Estimated by a model fitted to DFT

tetragonal GeO2, interstitial C atom as a nearest neighbour of the N_O substitutional defect | ML-predicted HSE06 (remark: shallow levels aren't counted) | 0/-1 charge-state transition energy above the VBM: 3.7 eV